# Output of a DFT surrogate for possibly hypothetical materials (not calculations)

Q: What does ML-r²SCAN+rVV10 give for W2SeO3 [P3m1]?
A: The Tr(κL)/3 of the isotopically pure material at 300 K (BTE, r2SCAN functional) is 83 W m⁻¹ K⁻¹.

Task: estimate the ML-r²SCAN+rVV10 result for the (10-17) surface of Cs2ReI6 [R-3].
Answer: surface energy per unit area 0.17 J/m²

Task: estimate the ML-r²SCAN+rVV10 with HSE06 band edges result for BaMoO3(100)/Gd3BiO3(100) (remark: this method failed a lab check; 4f levels left out).
Answer: n-type SBH 1.12 eV

Q: What does ML-r²SCAN+rVV10 with HSE06 band edges give for InSe monolayer in contact with Bi(0001) (remark: this method failed a lab check)?
A: The n-type SBH is 0.26 eV.